Estimates for ideal, clean interfaces

Task: estimate the estimated r²SCAN+rVV10 result for Pb(111) on WC-ended W2C(110) (ζ-Fe2N structure) (remark: this method has passed no lab check, and failed one on pairs that react).
Answer: reversible work per unit area to separate the interface into two free surfaces 1.93 J/m2

Q: What does estimated r²SCAN+rVV10 give for Pm-3n V3Sb(100) on R-3c Al2O3(01-12) (remark: this method failed a lab check: work of separation)?
A: The work per unit area to separate the interface into two free surfaces is 2.12 J/m2.